Estimates for ideal, clean interfaces

Fm-3m CoSi2(111) on P-3m1 CaMg2As2(0001); ML-estimated r²SCAN+rVV10 (remark: this method failed a lab check: work of separation); separation work: 1.35 J/m2
NbGa3(001) with a Ta4AlC3(0001) overlayer; ML-estimated r²SCAN+rVV10; separation work: 4.5 J/m2
LiNbO2(0001) with a monoclinic MoO2(010) overlayer; ML-estimated r²SCAN+rVV10 (remark: this method failed a lab check: work of separation); separation work: 1.21 J/m2
Pbcn MgNb2O6(100) on P3121 BaZnO2(0001); ML-estimated r²SCAN+rVV10; separation work: 1.72 J/m2
NbAu2(11-20) with a TbZn(100) overlayer; ML-estimated r²SCAN+rVV10; separation work: 3.54 J/m2
P6/mmm YCu5(0001) on Fm-3m PbSe(111); ML-estimated r²SCAN+rVV10 (remark: this method failed a lab check: work of separation); separation work: 1.32 J/m2
YCuS2(100) with an YMg(100) overlayer; ML-estimated r²SCAN+rVV10 (remark: this method failed a lab check: work of separation); separation work: 1.39 J/m2
PdAs2(111) with a LiTl(111) overlayer; ML-estimated r²SCAN+rVV10; separation work: 1.91 J/m2
GaAs(110) with an YSb(100) overlayer; ML-estimated r²SCAN+rVV10 (remark: this method failed a lab check: work of separation); separation work: 0.5 J/m2
Pm-3m HoRh(110) on Ama2 Sr2SnS4(100); ML-estimated r²SCAN+rVV10 (remark: this method failed a lab check: work of separation); separation work: 1.52 J/m2
La2Zr2O7(110) with a Ga2AsP(112) [zincblende (110)] overlayer; ML-estimated r²SCAN+rVV10; separation work: 0.9 J/m2
Pm-3m NiAl(110) on I4/m Ga2Te5(121); ML-estimated r²SCAN+rVV10 (remark: this method failed a lab check: work of separation); separation work: 1.34 J/m2
Pm-3m HfRu(110) on P-4m2 Ga2AsP(100) [zincblende (110)]; ML-estimated r²SCAN+rVV10 (remark: this method failed a lab check: work of separation); separation work: 2.77 J/m2
Nb4O5(100) with a NbTe4(100) overlayer; ML-estimated r²SCAN+rVV10; separation work: 1.95 J/m2
GaP(110) with a LaGaO3(001) overlayer; ML-estimated r²SCAN+rVV10; separation work: 1.47 J/m2
RbCaF3(100) with an AgLaOS(001) overlayer; ML-estimated r²SCAN+rVV10; separation work: 0.65 J/m2